To the reader: each result here is what a machine-learned model estimates the named functional would give, not a calculation or measurement. Some random noise has been added.

At the ML-r2SCAN level, the minimum segregation energy (interface minus semiconductor interior, at the most favourable site) for the PdCu3/Si(111) interface with C occupying one Si site (remark: an idealized interface) is -1.10 eV.
Applied to substitutional Nb with a single Na atom replacing Si as its nearest neighbour in silicon, ML-HSE06 gives the defect-pair binding energy (all species neutral, positive for attraction) as about 2.86 eV.
Property: bulk-to-interface segregation energy; system: Sb occupying one Si site at the interface that Si(001) forms with ScRh3 (remark: an idealized interface); ML-r2SCAN value: -0.9 eV.
The value we adopt for the ML-r2SCAN dopant segregation energy (best interface site relative to the semiconductor interior, negative if the interface is preferred) of Bi occupying one Si site at the Hf5Ge3 (Mn5Si3 type)/Si(001) interface (remark: an idealized interface) is -1.5 eV.
